# Estimates from a network trained on simulations (not calculations)

With ML-HSE06, we obtain for C$_6$H$_{15}$N$_3$O$_7$ [C2/c, No. 15] an ε$_∞$ of 2.39.
With ML-r2SCAN and r2SCAN+rVV10, we obtain for MgGeTeS3 [Cmc21] an ε$_∞$ of 8.8.
Calculations on Sr2ZnHfS5 [Cmc21] with ML-r²SCAN yield an ε$_∞$ (r2SCAN) of 5.80.
Calculations on Be1 Ca3 O4 [Pmn2$_1$, No. 31] with ML-HSE06 yield an ε$_∞$ of 3.01.
With ML-r²SCAN, we obtain for Al2 Se7 Si2 [C2, No. 5] an ε$_∞$ (r2SCAN) of 5.78.
Calculations on Ba2 In1 Sc1 Te5 [Cmc2$_1$, No. 36] with ML-r2SCAN and r2SCAN+rVV10 yield an ε$_∞$ of 7.97.
Calculations on Au1 Cs1 S5 Sr3 [P1, No. 1] with ML-HSE06 yield an ε$_∞$ of 4.71.
Calculations on Ga2 Se2 Te1 [P-3m1, No. 164] with ML-r2SCAN and r2SCAN+rVV10 yield an ε$_∞$ of 7.59.
With ML-HSE06+D3, we obtain for Bi2 S4 Sr1 [R-3m, No. 166] an ε$_∞$ of 8.4.
Calculations on Al1 Be2 Nb1 O6 [R-3, No. 148] with ML-HSE06 yield an ε$_∞$ of 3.96.
Calculations on Rb4HgBr6 [R-3c] with ML-HSE06 yield an ε$_∞$ of 2.93.
Calculations on Hg3 Ir1 Mg1 O6 [R-3c, No. 167] with ML-PBEsol+U yield an ε$_∞$ of 8.0.
With ML-r²SCAN, we obtain for Cd1 S1 Sr1 Te1 [R3m, No. 160] an ε$_∞$ (r2SCAN) of 5.68.
With ML-HSE06, we obtain for γ-sodium aluminum dioxide an ε$_∞$ of 2.39.
With ML-HSE06, we obtain for C$_6$H$_{15}$NO$_4$ [P-3, No. 147] an ε$_∞$ of 2.30.
Calculations on As2 In6 S11 Y2 [P-3m1, No. 164] with ML-r²SCAN yield an ε$_∞$ (r2SCAN) of 7.31.
Calculations on KTa2Sn3Rh2 [R3] with ML-r²SCAN yield an ε$_∞$ (r2SCAN) of 18.3.
With ML-HSE06, we obtain for Ga2 Se1 Te2 [R3m, No. 160] an ε$_∞$ of 8.2.
Calculations on Ba2 Cu1 In1 S4 [Pbam, No. 55] with ML-r²SCAN yield an ε$_∞$ (r2SCAN) of 6.12.
Calculations on As1 B1 C1 Cl2 Sr3 [Pnma, No. 62] with ML-HSE06 yield an ε$_∞$ of 4.44.
Calculations on CsBiO2 [C2/c] with ML-r²SCAN yield an ε$_∞$ of 3.64.
With ML-r²SCAN, we obtain for Al2 Sb1 Se4 [P4/nnc, No. 126] an ε$_∞$ (r2SCAN) of 7.17.
With ML-r²SCAN, we obtain for LaY2CoO6 [R-3] an ε$_∞$ of 5.27.
With ML-HSE06, we obtain for Co(SeO4)F [P-1] an ε$_∞$ of 3.64.